Machine-learning estimates, not calculations

Q: What does surrogate HSE06 hybrid DFT give for V_Hf-K_Hf in monoclinic hafnium oxide?
A: The association energy for K_Hf′ + V_Hf^× ⇌ (K_Hf–V_Hf)′ (positive if bound) is 2.52 eV.

Task: estimate the ML-HSE06 hybrid DFT result for Ca_Ga-C_N in gallium nitride.
Answer: association energy for C_N^× + Ca_Ga^× ⇌ (C_N–Ca_Ga)^× (positive if bound) 0.76 eV

Task: estimate the estimated HSE06 hybrid DFT result for O_i-Y_Zr in monoclinic ordered Hf0.5Zr0.5O2 [Pc, No. 7] (an ordered alloy).
Answer: association energy for Fermi level at the conduction band minimum (positive if bound) 0.11 eV

Task: estimate the surrogate HSE06 hybrid DFT result for Y_Zr-Al_Zr in tetragonal zirconium silicate [I4_1/amd, No. 141].
Answer: association energy for Al_Zr^• + Y_Zr′ ⇌ (Al_Zr–Y_Zr)^× (positive if bound) 0.82 eV

Task: estimate the surrogate HSE06 hybrid DFT result for P_N-B_N in h-boron nitride.
Answer: association energy for neutral pair from neutral constituents (positive if bound) 0.9 eV

Q: What does ML-HSE06 hybrid DFT give for H_i-Ba_In in monoclinic IGZO [P2/m, No. 10] (an ordered alloy)?
A: The association energy for neutral pair from neutral constituents (positive if bound) is 2.98 eV.

Q: What does ML-estimated HSE06 hybrid DFT give for Cl_i-S_Te in zinc telluride?
A: The association energy for S_Te^× + Cl_i′ ⇌ (S_Te–Cl_i)′ (positive if bound) is 0.31 eV.

Task: estimate the estimated HSE06 hybrid DFT result for Cl_i-Sn_Al in α-alumina.
Answer: association energy for Sn_Al^• + Cl_i^• ⇌ (Sn_Al–Cl_i)^•• (positive if bound) -0.22 eV

Q: What does ML-estimated HSE06 hybrid DFT give for K_i-Cl_i in silicon?
A: The association energy for Cl_i^× + K_i^• + e⁻ ⇌ (Cl_i–K_i)^× (positive if bound) is 0.57 eV.

Task: estimate the ML-estimated HSE06 hybrid DFT result for Ge on Al's site next to N on Al's site in wurtzite AlN [P63mc].
Answer: association energy for Ge_Al^• + N_Al^•• ⇌ (Ge_Al–N_Al)^••• (positive if bound) -0.88 eV

Task: estimate the surrogate HSE06 hybrid DFT result for V_N-Sn_Si in beta-silicon nitride [P6_3/m, No. 176].
Answer: association energy for Fermi level in the middle of the gap (positive if bound) 2.13 eV

Task: estimate the ML-HSE06 hybrid DFT result for interstitial Co next to interstitial K in cubic BAs [F-43m].
Answer: association energy for Co_i^× + K_i^• + e⁻ ⇌ (Co_i–K_i)^× (positive if bound) 0.34 eV